CuRu2O6 in C2, No. 5 was studied in ML-r²SCAN+U, where its bulk/shear modulus ratio equals 2.21.

B14H14CoN2O4 in P-1, No. 2 was studied in ML-r²SCAN+rVV10, where its bulk/shear modulus ratio equals 2.13.